| crystal | symmetry | case | functional | remark | result |
|---|---|---|---|---|---|
| amorphous As0.38S0.33Se0.2Si0.09 | - | - | ML-HSE06 | a learned potential made the glass | predicted gap without tail states 2.5 eV |
| rhombohedral In4ScY2La | R-3m | - | ML-r2SCAN | - | shear modulus 22 GPa |
| (In,Ti)O_x-inserted amorphous SiO2/HfO2 (inserted cations: 75% In, 25% Ti) | - | - | ML-r2SCAN | a learned potential made the glass; this method failed a lab check; the HfO2 is largely crystalline | threshold shift -0.11 V |
| monoclinic Ca2Al2Si4Se11(SeH)4·2H2O | C2 | - | ML-HSE06 | - | electronic permittivity 4.4 |
| amorphous Si63Ba21Zn16 oxide | - | - | ML-r2SCAN with HSE06's shift | a learned potential made the glass; this method failed a lab check | predicted Tauc gap 5.4 eV |
| rhombohedral Zn4Se3S | R3m | - | ML-r2SCAN | - | hole mass 0.7 m_e |
| face-centered tetragonal indium | - | Pd at infinite dilution | ML-r2SCAN | - | heat of solution from its element -0.5 eV |
| monoclinic Nb3Bi7O18 | C2/m | - | ML-r2SCAN | - | electronic permittivity by r2SCAN 6.1 |
| tetragonal SiMoIrRh | P4/mmm | - | ML-r2SCAN | - | shear modulus 152 GPa |
| Ge/In0.25Al0.75P on AlP0.0625Sb0.9375(001) | - | - | ML-HSE06 + spin-orbit coupling | this method failed a lab check | hole barrier from the first layer into the second 1.1 eV |
| (11-22) trigonal GaInHgF6 surface | P312 | from the bulk band edges | ML-HSE06 | - | ionization potential 7.3 eV |
| hexagonal RaTi3C4 | P63mc | neutral C monovacancy, C-rich limit | ML-r2SCAN | - | formation energy 0.4 eV |
| orthorhombic Mo2Co6ScZr2Dy | Pmmn | - | ML-PBEsol | - | formation energy -0.2 eV per atom |
| monoclinic Ac2SiO5 | P21/c | - | ML-HSE06 | without LO-TO splitting | highest zone-center phonon frequency 983 cm⁻¹ |
| bilayer CuAlP2Se6 | - | - | ML-r2SCAN+rVV10 | this method failed a lab check | work of separation 0.27 J/m² |
| tetragonal Pd2Fr4GeSi9S24 | P4/n | - | ML-r2SCAN | - | predicted band gap 2.0 eV |
| monolayer GaS in contact with Pt (100) | - | - | ML-r2SCAN+rVV10 with HSE06 band edges | this method failed a lab check | electron barrier 1.1 eV |
| rhombohedral Sc2(SO4)3 (scandium(III) sulfate) | R-3c | S interstitial | ML-DD-RSH-CAM | further charges may be stable | transition level above valence band (+1/0) 5.4 eV |
| trigonal Ir5Y3Sc8Ba2 | P-3m1 | - | ML-r2SCAN | - | bulk modulus 42 GPa |
| trigonal SnAl3KP4 | P3 | - | ML-HSE06 | - | predicted band gap 1.6 eV |
| tetragonal PdRuY2C | P4/mmm | - | ML-r2SCAN | - | bulk modulus 127 GPa |
| hexagonal Cr4Na6O15 | P63 | - | ML-r2SCAN | - | static dielectric constant 6.3 |
| amorphous tin indium gallium oxide (In/(Sn+In+Ga) = 0.12, Ga/(Sn+In+Ga) = 0.04) | - | - | ML-r2SCAN+rVV10 | a learned potential made the glass | Young's modulus 127 GPa |
| Ba3Hf24VSi4W15 | Imm2 | - | ML-PBEsol | - | bulk modulus 105 GPa |